Zn₄SrRh in P2₁/m, no. 11; ML-r2SCAN; N(EF): 0.416 per eV per atom
BaRhZnAl₂ in P4/mmm, no. 123; ML-r2SCAN; ratio of absorption cross-section to particle volume for a small sphere suspended in water at wavelengths of 700 to 1350 nm: 4.67 μm²/μm³